Machine-learning estimates, not calculations

Task: estimate the ML-r²SCAN+rVV10 result for Ti₃InN(100) (Pm3̄m) on a RbAu(110) (Pm3̄m) substrate (remark: this method failed a lab check: work of separation).
Answer: work of separation 1.23 J/m²

Task: estimate the ML-r²SCAN+rVV10 result for Nb₅B₆(010) (Cmmm) on a TiC(100) (Fm3̄m) substrate.
Answer: work of separation 3.68 J/m²

Task: estimate the ML-r²SCAN+rVV10 result for Tm(0001) (P6₃/mmc) on a PbCl₂(100) (Pnma) substrate (remark: this method failed a lab check: work of separation).
Answer: work of separation 2.19 J/m²

Q: What does ML-r²SCAN+rVV10 give for ZrO₂(001) (P4₂/nmc) on a ZnGeO₃(0001) (R3̄) substrate?
A: The work of separation is 0.77 J/m².

Q: What does ML-r²SCAN+rVV10 give for RuSi(100) (P2₁3) on a ZnSb₂O₆(100) (P4₂/mnm) substrate?
A: The work of separation is 2.52 J/m².

Task: estimate the ML-r²SCAN+rVV10 result for NbTe₂(201̄) (C2/m) on a ScCl₃(0001) (R3̄) substrate (remark: this method failed a lab check: work of separation).
Answer: work of separation 0.22 J/m²

Q: What does ML-r²SCAN+rVV10 give for P42/nmc ZrO2(100) on F-43m BeS(100)?
A: The work of separation is 1.51 J/m².

Task: estimate the ML-r²SCAN+rVV10 result for YSi₂(101̄1) (P6/mmm) on a Pt(111) (Fm3̄m) substrate.
Answer: work of separation 3.77 J/m²

Task: estimate the ML-r²SCAN+rVV10 result for Pa-3 PdSb2(110) on Fm-3m Pt(100).
Answer: work of separation 3.32 J/m²

Q: What does ML-r²SCAN+rVV10 give for TaN(101̄0) (P6̄m2) on a LaCd(111) (Pm3̄m) substrate?
A: The work of separation is 2.06 J/m².

Q: What does ML-r²SCAN+rVV10 give for ScTe(101̄0) (P6₃/mmc) on a Rb₂Se₃(110) (Cmc2₁) substrate (remark: this method failed a lab check: work of separation)?
A: The work of separation is 0.44 J/m².

Task: estimate the ML-r²SCAN+rVV10 result for Hf(0001) (P6₃/mmc) on an InAs(110) (F4̄3m) substrate (remark: this method failed a lab check: work of separation).
Answer: work of separation 2.31 J/m²

Q: What does ML-r²SCAN+rVV10 give for Ta₃Al₂C(110) (P4₁32) on a Co₂MnSi(110) (Fm3̄m) substrate?
A: The work of separation is 3.88 J/m².

Q: What does ML-r²SCAN+rVV10 give for Mg₂Ge(111) (Fm3̄m) on a LaYO₃(110) (Pnma) substrate?
A: The work of separation is 1.17 J/m².

Q: What does ML-r²SCAN+rVV10 give for Cmcm YSi(111) on F-43m ZnSe(110) (remark: this method failed a lab check: work of separation)?
A: The work of separation is 0.9 J/m².

Task: estimate the ML-r²SCAN+rVV10 result for ZrSi₂(010) (Cmcm) on a RbLuSe₂(0001) (R3̄m) substrate (remark: this method failed a lab check: work of separation).
Answer: work of separation 0.4 J/m²

Q: What does ML-r²SCAN+rVV10 give for W(110) (Im3̄m) on a ZnPtF₆(011̄2) (R3̄) substrate (remark: this method failed a lab check: work of separation)?
A: The work of separation is 1.68 J/m².

Q: What does ML-r²SCAN+rVV10 give for the Al(001)–LiYF₄(112) interface (remark: this method failed a lab check: a work of adhesion's change between two substrates)?
A: The work of separation is 0.34 J/m².

Q: What does ML-r²SCAN+rVV10 give for Pm-3m Pd3Sn(100) on P6/mmm YbSi2(11-20)?
A: The work of separation is 3.35 J/m².

Task: estimate the ML-r²SCAN+rVV10 result for ScPd₃(111) (Pm3̄m) on an InBi(102) (P4/nmm) substrate.
Answer: work of separation 1.8 J/m²

Task: estimate the ML-r²SCAN+rVV10 result for TiRe(100) (Pm3̄m) on an AgYTe₂(001) (P4̄2₁m) substrate (remark: this method failed a lab check: work of separation).
Answer: work of separation 2.28 J/m²

Task: estimate the ML-r²SCAN+rVV10 result for P4/mbm YB4(110) on Fddd RuAl2(101) (remark: this method failed a lab check: work of separation).
Answer: work of separation 3.29 J/m²

Q: What does ML-r²SCAN+rVV10 give for Sn(101) (I4₁/amd) on a MoSe₂(0001) (P6₃/mmc) substrate (remark: this method failed a lab check: work of separation)?
A: The work of separation is 0.42 J/m².

Q: What does ML-r²SCAN+rVV10 give for CuPd(110) on HfO2(100) (polar orthorhombic hafnia structure) (remark: this method failed a lab check: a work of adhesion's change between two substrates)?
A: The work of separation is 1.27 J/m².

Task: estimate the ML-r²SCAN+rVV10 result for Hf₅Al₃N(101̄1) (P6₃/mcm) on a Mo(111) (Im3̄m) substrate.
Answer: work of separation 4.06 J/m²

Task: estimate the ML-r²SCAN+rVV10 result for AlNbO₄(201̄) (C2/m) on a ZnAs(010) (Pbca) substrate.
Answer: work of separation 0.44 J/m²

Q: What does ML-r²SCAN+rVV10 give for HgCdO₂(100) (C2/m) on a FeSe₂(010) (Pnnm) substrate?
A: The work of separation is 0.76 J/m².

Q: What does ML-r²SCAN+rVV10 give for PdTe₂(0001) (P3̄m1) on a Pd(100) (Fm3̄m) substrate?
A: The work of separation is 2.46 J/m².

Task: estimate the ML-r²SCAN+rVV10 result for RhTe(101̄0) (P6₃/mmc) on a BaZrO₃(100) (Pm3̄m) substrate (remark: this method failed a lab check: work of separation).
Answer: work of separation 0.44 J/m²

Q: What does ML-r²SCAN+rVV10 give for Pnma Ni2Ge(101) on P63/mmc BN(0001) (remark: this method failed a lab check: work of separation)?
A: The work of separation is 0.36 J/m².

Q: What does ML-r²SCAN+rVV10 give for R-3m PtTe(0001) on I41/a ZrGeO4(001) (remark: this method failed a lab check: work of separation)?
A: The work of separation is 0.37 J/m².

Task: estimate the ML-r²SCAN+rVV10 result for PdGe(011) (Pnma) on a Ta₂C(011̄1) (P3̄m1) substrate.
Answer: work of separation 2.57 J/m²